Estimates for ideal, clean interfaces

| Compound | Method | Work of separation [J m-2] |
|---|---|---|
| P63/mmc Na3P(0001) on Immm CsO(010) | ML-estimated r2SCAN+rVV10 | 0.48 |
| trigonal silicon ditelluride (0001) on top of C15 ScNi2 (100) | ML-estimated r2SCAN+rVV10 | 2.93 |